Approximate values: calculated results with some random noise added.

Within approximate HSE06, the segregation energy from bulk Si for Ge on (110) Si with Sb substitution for either Ge or Si at the interface (1.59×10¹⁴ per cm²) comes to about 0.03 eV.
If you need the ΔEm for 3D migration for Li(i) migration in anatase titania (q = +1), approximate r2SCAN gives about 1.09 eV.
At the approximate r2SCAN with HSE06 band edges level, the φBn for PtSn2 on 3C-SiC(001) (remark: this method failed its lab check) is about 0.32 eV.
Estimated impurity segregation energy (interface minus bulk In0.5Al0.5As) for Te incorporated on As or P sites at the In0.5Al0.5As/InP(001) heterojunction interface (1.43×10¹⁴ per cm²) (approximate r2SCAN): about -0.10 eV.
In this work, the barrier to migration in the [0 0 1] direction for diffusion of Sn-site Ti via Sn vacancies in rutile stannic oxide (q = -4) at the approximate HSE06 level is 2.99 eV.
